Machine-learning estimates for real and hypothetical materials

Formula, Space group, System, Method, Remark, Result
amorphous Ga37Te39Se24, -, -, ML-r²SCAN+rVV10, a learned potential made the glass, elastic modulus 30 GPa
La2RhIrNb2O2, P-4m2, -, ML-r²SCAN, -, shear modulus G 47 GPa
InAs(110) with a Hf2Ni overlayer, -, -, ML-r²SCAN, -, interface energy -0.1 J/m^2
Rb2Ag(BiF4)F2, Cmc2_1, -, ML-r²SCAN, -, hole mass 4 m_e
ScTa3Te2S4, I-42m, -, ML-r²SCAN+rVV10, -, predicted electronic band gap 0.0 eV
In15SnBi4, P4/mmm, -, ML-r²SCAN+rVV10, -, free-carrier plasma frequency 6.9 eV
"a-ZrH (atomic ratio Zr:H = 78:22, density 2.662 g/cm³)", -, -, ML-r²SCAN+rVV10, a learned potential made the glass, elastic modulus 103 GPa
CdBeS2, Pna21, S on Cd's site, ML-DD-RSH-CAM, further charges may be stable, (0/−) acceptor level above the valence band 2.2 eV
Mg4Pt2GeSi, P-6m2, -, ML-r²SCAN, -, shear modulus G 62 GPa
Fr3K2Y5Zn5Te15, C2, -, ML-r²SCAN+rVV10, -, shear modulus G 15 GPa
1L MoSi2N4 in contact with Pt3Sn(111), -, -, ML-r²SCAN+rVV10, -, rigid work of separation 0.5 J/m^2
Si2As2O7, C2, -, ML-G0W0 with spin-orbit coupling, -, predicted electronic band gap 7.6 eV
amorphous P29Sb16Se43Te12, -, -, ML-r²SCAN+rVV10, a learned potential made the glass, elastic modulus 19 GPa
Sn(NbO3)2, P2_1/c, -, ML-r²SCAN, -, conduction-band effective mass 2.5 m_e
FrTl2NbS4, I-42m, -, ML-r²SCAN+rVV10, -, direction-averaged phonon thermal conductivity of the isotopically pure crystal at 300 K from the Boltzmann transport equation with r2SCAN 0.4 W/m-K
1L WSSe (Se side down) in contact with graphite, -, -, ML-r²SCAN+rVV10, -, rigid work of separation 0.3 J/m^2
Rb5SbO5, C2, -, ML-r²SCAN, -, conduction-band effective mass 0.5 m_e
cesium copper bromide Cs3CuBr5, I422, -, ML-r²SCAN+U+rVV10, -, conduction-band effective mass 17 m_e
Be4(P2S6)3, C2/m, -, ML-r²SCAN+rVV10, without LO-TO splitting, highest optical phonon frequency at Γ 701 cm⁻¹
lanthanum thallium oxide LaTlO3, Pnma, (210) slab, an ML model of the study of adsorption in HSE06+D4 (starting from r²SCAN's structures), -, energy of adsorption of OH from the D4-corrected HSE06 hybrid functional 1.2 eV
La4As3Sb, Cmmm, -, ML-r²SCAN+rVV10, -, predicted electronic band gap 0.0 eV
Sr3In2Ge3O12, Ia-3d, "neutral Sr vacancy, Sr-rich", ML-r²SCAN, -, E_f 10.9 eV
ZnSe/Zn0.3125Cd0.4375Mg0.25S on AlAs0.75Sb0.25(001), -, -, ML-HSE06 with spin–orbit coupling, this method failed a lab check, conduction band step from ZnSe to Zn0.3125Cd0.4375Mg0.25S -0.2 eV
EuYNi2Tl2N2, P4mm, -, ML-r²SCAN, -, enthalpy of formation -0.6 eV/atom